Machine-learning estimates, not calculations

## Fd-3m C(100) on Fm-3m ZrO2(110)
ML-r2SCAN+rVV10 results
ideal work of separation: 1.73 J m⁻²

## Pbam Ru$_{5}$Si$_{3}$ (110)/Pm$\bar{3}$m TiIr$_{3}$ (110) junction
ML-r2SCAN+rVV10 results
ideal work of separation: 5.6 J m⁻²

## P4/nmm NaMgAs(001) on Fm-3m SnF3(100)
ML-r2SCAN+rVV10 results
ideal work of separation: 0.92 J m⁻²

## Pnnm Ti$_{2}$Se (110)/P6$_{3}$/mmc Ru (10$\bar{1}$0) junction
ML-r2SCAN+rVV10 results
ideal work of separation: 4.68 J m⁻²

## R$\bar{3}$m Sr$_{2}$NBr (0001)/I4/mmm Pr$_{2}$O$_{2}$Te (101) junction
ML-r2SCAN+rVV10 results
ideal work of separation: 0.29 J m⁻²

## Pm$\bar{3}$m ScPt (110)/Pnma CuSbS$_{2}$ (001) junction
ML-r2SCAN+rVV10 results
remark: this method failed a lab check: work of separation
ideal work of separation: 1.95 J m⁻²

## Fm$\bar{3}$m NbC (100)/Pnma Nb$_{2}$C (100) junction
ML-r2SCAN+rVV10 results
ideal work of separation: 3.44 J m⁻²

## R$\bar{3}$m PdCoO$_{2}$ (01$\bar{1}$2)/F$\bar{4}$3m YNiSb (110) junction
ML-r2SCAN+rVV10 results
remark: this method failed a lab check: work of separation
ideal work of separation: 2.67 J m⁻²

## Fddd TiSi$_{2}$ (010)/P4/mcc NbTe$_{4}$ (111) junction
ML-r2SCAN+rVV10 results
ideal work of separation: 1.54 J m⁻²

## I4/mmm Gd$_{2}$BiO$_{2}$ (101)/P6/mmm ThNi$_{2}$ (10$\bar{1}$0) junction
ML-r2SCAN+rVV10 results
ideal work of separation: 2.18 J m⁻²

## Pm$\bar{3}$m TbZn (100)/Fm$\bar{3}$m BaO (100) junction
ML-r2SCAN+rVV10 results
remark: this method failed a lab check: work of separation
ideal work of separation: 1.19 J m⁻²

## Pm$\bar{3}$m FeCo (110)/Cc Ga$_{2}$Se$_{3}$ (010) junction
ML-r2SCAN+rVV10 results
remark: this method failed a lab check: work of separation
ideal work of separation: 1.59 J m⁻²